Estimates from a network trained on simulations for materials that may not exist (not calculations):

Formula	Symmetry	System	Functional	Formation energy E_f [eV]
CsMoN2	Pbcm, no. 57	neutral missing N atom, in the nitrogen-rich limit	ML-DFT-r2SCAN	2.6
TiV2Ga	F-43m, no. 216	neutral missing Ga atom, in the gallium-rich limit	ML-DFT-r2SCAN	3.3